# Approximate values from a learned model for materials that may not exist (not first-principles results)

When La5TiP6 (space group Pmm2) is calculated with ML-r²SCAN, the shear modulus is 42 GPa.
When a NiAl(110) coating on Co-terminated CoSi(111) is calculated with ML-r2SCAN+rVV10 (remark: this method failed a lab check), the work of separation is 3.1 J/m².
When non-crystalline Ge–Sb–Te–S (9 at.% Ge, 14 at.% Sb, 65 at.% Te and 12 at.% S) is calculated with ML-r2SCAN with HSE06's shift (remark: a learned potential made the glass; this method failed a lab check), the predicted Tauc gap is 0.6 eV.
When crystalline ScTiN2 on amorphous Al2O3 is calculated with ML-r²SCAN (remark: a learned potential made the glass), the unrelaxed work of separation is 1.3 J/m².
We ran ML-r2SCAN+rVV10 on Mo(110) on IrSi(011) (MnP structure) (remark: this method failed a lab check) and found that its work of separation is 4.4 J/m².
When AlMn2B2 (space group Cmmm) is calculated with ML-r2SCAN, quasi-harmonic to first order, the mean linear thermal expansion at 300 K by r2SCAN is 11 10⁻⁶/K.
When a Ni(001) coating on NiGe(210) is calculated with ML-r2SCAN+rVV10 (remark: this method failed a lab check), the work of separation is 3.3 J/m².
When a β-Al1.25In0.5Ga0.25O3/β-Ga0.75Al1.25O3 heterostructure, pseudomorphic on β-AlGaO3(−201) is calculated with an ML model of a dielectric-dependent hybrid + SOC (remark: this method failed a lab check), the hole barrier from the first layer into the second is 0.5 eV.
We ran ML-HSE06 + SOC on a GaSb/Zn0.3125Mg0.6875Se0.3125Te0.6875 heterostructure, pseudomorphic on Zn0.3125Mg0.6875Te(110) (remark: this method failed a lab check) and found that its electron barrier from the first layer into the second is 0.6 eV.
We ran ML-r²SCAN on HfDy16Pm47 (space group Cm) and found that its plasma frequency is 1.7 eV.
When GaAs0.875P0.125/In0.4375Ga0.5625As on GaAs0.875P0.125(001) is calculated with ML-HSE06 + SOC (remark: this method failed a lab check), the electron barrier from the first layer into the second is -0.4 eV.
When non-crystalline Ge-Si-O-N (cation ratio Ge:Si = 64:36, N/(N+O) = 0.18) is calculated with ML-r2SCAN+rVV10 (remark: a learned potential made the glass), the Young's modulus is 70 GPa.
We ran ML-r2SCAN+rVV10 on Ni15Hf2Y6P10 (space group Ama2) and found that its energy of formation is -1.1 eV/atom.
We ran ML-r2SCAN+rVV10 on monolayer PbI2 on In(001) and found that its unrelaxed work of separation is 0.2 J/m².
When substitutional In on the Cd site (InCd) in stannite CdCu2GeTe4 is calculated with ML-r2SCAN+rVV10 with HSE06 band edges (remark: further charges may be stable), the transition level above valence band (+1/0) is 0.7 eV.
We ran ML-r2SCAN+rVV10 with HSE06 band edges on cubic ZrRu(110) on orthorhombic Si2CN4(100) (remark: this method failed a lab check) and found that its electron barrier is 2.8 eV.
When orthorhombic RuB2(001) on antifluorite Li2O(111) is calculated with ML-r2SCAN+rVV10 with HSE06 band edges (remark: this method failed a lab check), the electron barrier is 3.2 eV.
When an InSb0.0625As0.9375/InSb0.875As0.125 heterostructure, pseudomorphic on AlAs0.6875Sb0.3125(001) is calculated with ML-HSE06 + SOC (remark: this method failed a lab check), the electron barrier from the first layer into the second is 0.4 eV.
We ran ML-r2SCAN+rVV10 on Ba and Al on each other's sites in Ba3Al2P4 (space group C2/c) (charge: 0) and found that its energy to exchange two nearby atoms is 3.7 eV.
We ran ML-r2SCAN+rVV10 on SnBe3O5 (space group Pbcm) and found that its energy of formation is -2.6 eV/atom.
When HgNaKTe2 (space group I-4m2) is calculated with ML-r2SCAN+rVV10, the mean electron mass is 0.13 m_e.
We ran ML-r2SCAN with HSE06 band edges on a Ni2In3/β-Ga2O3(010) Schottky junction (remark: this method failed a lab check) and found that its electron barrier is 0.9 eV.
We ran ML-r2SCAN+rVV10 on a learned potential's paths on Au migration by the vacancy mechanism in Na2AuAs (space group Cmcm) (charge: 1, path: the easiest) and found that its migration barrier is 0.9 eV.
When Zn2Ti3K (space group P6/mmm) is calculated with ML-r²SCAN, the shear modulus is 28 GPa.